Estimates for ideal, clean interfaces

Q: What does ML-estimated r²SCAN+rVV10 give for Na₃As(10-10) deposited on cubic C(110)?
A: The work of separation is 0.89 J/m².

Task: estimate the ML-estimated r²SCAN+rVV10 result for Tc(10-11) deposited on Pt(110).
Answer: work of separation 5.24 J/m²

Q: What does ML-estimated r²SCAN+rVV10 give for Fd-3m YIr2(111) on P21/m ZrSe3(001) (remark: this method failed a lab check: work of separation)?
A: The work of separation is 2.22 J/m².

Task: estimate the ML-estimated r²SCAN+rVV10 result for IrGe(001) deposited on TbZn(100).
Answer: work of separation 3.74 J/m²